Fm-3m YSb(100) on R-3m AgInO2(01-12); ML-r2SCAN+rVV10 with HSE06 band edges (remark: this method failed a lab check); n-type barrier height: -0.2 eV